Neural-network predictions for materials that may not exist (not first-principles results)

ML-HSE06 run on trigonal AgCuAuSnSe4 (P3) finished: estimated band gap with SOC = 0.02 eV
ML-HSE06 run on rhombohedral RbTaO3 (R-3) finished: estimated band gap with SOC = 5.91 eV
ML-HSE06 run on hexagonal Sr3SiO5 (P63mc) finished: estimated band gap with SOC = 4.19 eV
ML-HSE06 run on monoclinic Ca2AsPaS6 (P21/c) finished: estimated band gap with SOC = 2.25 eV
ML-HSE06 run on monoclinic Sr2Bi2ClO4F (P21) finished: estimated band gap with SOC = 3.66 eV
ML-r2SCAN run on tetragonal RhPd2IrB (P4/mmm) finished: estimated band gap with SOC = 0.00 eV
ML-r²SCAN+rVV10 run on orthorhombic CsNaLiSb (Pmn21) finished: estimated band gap with SOC = 0.98 eV
ML-r2SCAN run on trigonal Sr9Sc8Cu6Ag6Ir5 (P-3m1) finished: estimated band gap with SOC = 0.00 eV